Approximate values from a learned model for known or invented materials (not first-principles results).

With ML-r2SCAN, we obtain for monoclinic Sr3Hg3Mo2O12 in C2/m, no. 12 a static dielectric constant of 13.